Every entry in this file is a machine-learned estimate of what the listed functional would return, not a calculated or measured result. Some random noise has been added.

The best-site segregation energy obtained with ML-predicted r2SCAN for Sb on a host lattice site at the plane of contact between Sn and Ge(001) (remark: an idealized interface) is about -0.6 eV.
The ML-predicted HSE06 functional places the defect-pair binding energy (all species neutral, positive for attraction) for Se on the Ge sublattice in the first coordination shell of one Ni atom in an interstitial position in SiGe (F-43m) at 0.8 eV.
Note that the ML-predicted HSE06 incremental interstitial binding energy for interstitial B held at a single P3V defect in Si (remark: all defects neutral) is 4.6 eV.
Question: For the Pt_i defect located at the Si(001)/Ca (fcc) boundary (remark: an idealized interface), what is the solute segregation energy (energy with the dopant at its preferred interface site less that with it in the semiconductor) in ML-predicted r2SCAN? Answer: -3.46 eV.
At the ML-predicted HSE06 level, the pairwise binding energy for interstitial Ru and one Co atom in an interstitial position in adjacent positions in the SiGe lattice (remark: all defects neutral) is 1.0 eV.
ML-predicted r2SCAN best-site segregation energy for alpha-FeSi2 (tetragonal) on Si(001) with an extra Mo atom between lattice sites at the interface (remark: an idealized interface): about -2.42 eV.
In the ML-predicted r2SCAN description of an extra Mo atom between lattice sites at the interface of SiGe(001) with an overlayer of Rh2Si (remark: an idealized interface), the segregation energy (minimum dopant energy over interface sites minus its energy within the semiconductor) is -1.8 eV.
We report the ML-predicted r2SCAN best-site segregation energy for an extra H atom between lattice sites located at the Ge(001)/amorphous Al0.8Y0.2O1.5 boundary (remark: an idealized interface; a learned potential made the glass) as -1.4 eV.
